We used a machine-learned model to estimate what the named method would give for every value below; these are not calculations or measurements. Some random noise has been added.

According to estimated r2SCAN, the segregation energy (minimum dopant energy over interface sites minus its energy within the semiconductor) for the Au_i defect at the interface of Si(001) with an overlayer of amorphous Sc0.9Al0.1O1.5 (remark: an idealized interface; a learned potential made the glass) equals -1.20 eV.
Turning to substitutional Ge on the Si site at the plane of contact between amorphous ErLaO3 and Si(001) (remark: an idealized interface; a learned potential made the glass), the estimated r2SCAN interfacial dopant segregation energy amounts to 0.22 eV.
For a system consisting of B substituting for Si located at the SiGe(001)/Mo boundary (remark: an idealized interface), the estimated r2SCAN minimum segregation energy (interface minus semiconductor interior, at the most favourable site) is -1.7 eV.
The value we adopt for the estimated r2SCAN segregation energy per dopant atom of an interface between amorphous HfO2 and Si(001) containing substitutional As on the Si site (remark: an idealized interface; a learned potential made the glass) is -0.4 eV.
